Hf solute in Rh at 500 K by ML-DFT-r2SCAN => GB segregation free energy -0.4 eV
Ti2Pd2Au (space group Cmcm), (112) surface by ML-RPBE => E_ad of O using RPBE -1.9 eV
Li2BeGeS4 (space group #7) by ML-DFT-r2SCAN => modulus of rigidity 27 GPa
(WO3)0.53(SrO)0.47 glass by ML-r2SCAN+rVV10 (remark: a learned potential made the glass) => modulus of elasticity in tension 41 GPa
Al (space group Fm-3m), dilute Ru solute by ML-DFT-r2SCAN => heat of solution with respect to the pure elemental solute -1.8 eV
Ba5In3HfTa3O18 (space group #7) by ML-r2SCAN+U => high-frequency dielectric constant 4.7
Ca2Nb2O7 (space group C2/m) by ML-DFT-HSE06 => high-frequency dielectric constant 3.2
CdGa3As2Se2 (space group P1) by ML-DFT-r2SCAN (remark: without LO-TO splitting) => ω_max(Γ) 258 cm^-1
Ga3Ge4(0001) surface (space group #166) by ML-DFT-r2SCAN => E_ads(O) from r2SCAN 0.2 eV
K2Mo2O7 (space group C2/m), interstitial Mo, in the growth that favours it most by ML-r2SCAN with HSE06 band edges (remark: further charges may be stable) => formation energy for E_F in the middle of the band gap 2.6 eV
crystalline AlTi electrode on a-HfO2, with 2 interfacial O atoms per nm² by ML-DFT-r2SCAN (remark: a learned potential made the glass; this method failed a lab check) => eWF 3.7 eV
(B2O3)0.76(Li2O)0.24 glass by ML-r2SCAN+rVV10 (remark: a learned potential made the glass) => modulus of elasticity in tension 48 GPa
K2Cu2HfSe4 (space group #12) by ML-DFT-r2SCAN => hole effective mass 0.7 m₀
Ca3Cu3Zn8 (space group Immm) by ML-DFT-r2SCAN => estimated VBM–CBM gap 0.0 eV
Ca10La14Nb3Ga12 (space group #139) by ML-DFT-r2SCAN => ħω_p 1.5 eV
Fm-3m Cu (110) on a P-6m2 ZrTe (10-11) substrate by ML-r2SCAN+rVV10 (remark: this method failed a lab check) => interfacial work of separation 2.6 J/m2
CuTe2H(001) surface (space group #14) by ML-RPBE => E_ad of H using RPBE 0.6 eV
Zr3SnO8(001) surface (space group #121) by an ML model of the study of adsorption in HSE06 (starting from r2SCAN's structures) => energy of sulfur adsorption with the Heyd–Scuseria–Ernzerhof (HSE06) functional 0.6 eV
DyScRhAg(210) surface (space group #216) by ML-DFT-r2SCAN => E_vac − E_F 3.3 eV
Mo41Si59 glass (at.%, ρ = 2.301 g/cm³) by ML-DFT-r2SCAN (remark: a learned potential made the glass) => DC dielectric constant 18
NaLaHf2S6 (space group #12) by ML-r2SCAN+rVV10 (remark: without LO-TO splitting) => ω_max(Γ) 336 cm^-1
YZrBi (space group I4/mmm), (101) surface by ML-DFT-r2SCAN => E_vac − E_F 3.4 eV
CaSb4O9(11-1) surface (space group #13) by ML-r2SCAN+rVV10 => surface energy γ 0.9 J/m2
La0.62Al0.38O1.186N0.209 glass by ML-r2SCAN+rVV10 (remark: a learned potential made the glass) => ΔE_form -3.2 eV/atom